{"formula": "MoTe2", "sg": "P-6m2, No. 187", "case": "substitutional Sb impurity at the Te site, in the growth that favours it most", "xc": "ML-r2SCAN+rVV10 with HSE06 band edges", "remark": "further charges may be stable", "defect formation enthalpy with the Fermi energy at midgap [eV]": 0.7}
{"formula": "CaPtSi2", "sg": "R-3, No. 148", "xc": "ML-r²SCAN", "compression modulus [GPa]": 105}